Properties predicted by machine learning (not first-principles results):

junction between Al0.0625Ga0.9375As0.5625Sb0.4375 and In0.5625Al0.4375As0.9375Sb0.0625, strained to InP (110) / ML-HSE06 with spin–orbit coupling (remark: this method failed a lab check) / hole barrier from the first layer into the second 0.44 eV
junction between magnesium selenide and InxGa1−xSb (x = 0.0625), strained to GaSb (001) / ML-HSE06 with spin–orbit coupling (remark: this method failed a lab check) / hole barrier from the first layer into the second -2.27 eV
junction between ZnxCd1−xSe (x = 0.0625) and In0.125Al0.75Ga0.125Sb, strained to In0.9375Ga0.0625As (110) / ML-HSE06 with spin–orbit coupling (remark: this method failed a lab check) / hole barrier from the first layer into the second -1.40 eV
junction between InxAl1−xAs (x = 0.4375) and indium arsenide, strained to InP (110) / ML-HSE06 with spin–orbit coupling (remark: this method failed a lab check) / hole barrier from the first layer into the second -0.48 eV